# Approximate values from a learned model for real and hypothetical materials (not first-principles results)

Crystal & Space group & Method & Remark & Result \\
\hline
non-crystalline (HfO2)0.85(ZrO2)0.09(SiO2)0.06 & - & ML-r²SCAN & a learned potential made the glass & ε(0) 19 \\
La3In on an InAs(110) substrate & - & ML-r²SCAN with HSE06 band edges & this method failed a lab check & n-type Schottky barrier height -0.5 eV \\
Re(0001)/Ta2O5(111) stack & - & ML-r²SCAN+rVV10 with HSE06 band edges & - & n-type Schottky barrier height 1.1 eV \\
Ni2InSn2 & Pmmn & ML-r²SCAN & - & estimated band-gap energy 0.0 eV \\